None of the values below was calculated or measured; each is a machine-learned estimate of what the named method would yield. Some random noise has been added.

For a vacancy decorated with one S and two Al on adjacent substitutional sites in silicon, the ML-estimated HSE06 total binding energy (energy released on assembling the neutral cluster from isolated neutral defects) is 5.0 eV.
In ML-estimated HSE06, the defect-pair binding energy associated with Pd substituting for Si and one Hf atom in an interstitial position on neighbouring sites in Si (Fd-3m) (remark: all defects neutral) is about 1.8 eV.
At the ML-estimated HSE06 level, the neutral binding energy (referenced to the two isolated neutral defects, positive if pairing is favoured) for an interstitial Cu atom directly beside C at a site normally held by Ge in SiGe (F-43m) is 0.4 eV.
The short answer is that the ML-estimated HSE06 attachment energy (one extra neutral interstitial joining a neutral cluster, positive if bound) for interstitial Co held at a vacancy whose nearest neighbours include two N in Si is 1.8 eV.
ML-estimated HSE06 puts the pair binding energy for a pair of adjacent defects in SiGe (F-43m) comprising Hf substituting for Ge and a single C atom replacing Ge (remark: all defects neutral) at 0.8 eV.
Within ML-estimated HSE06, the binding energy (energy released when two neutral defects form a neutral pair) for SiGe, ordered as zinc blende (the real alloy is random) containing substitutional Cd on the Ge site and Bi at a site normally held by Ge as nearest neighbours comes to about 1.2 eV.
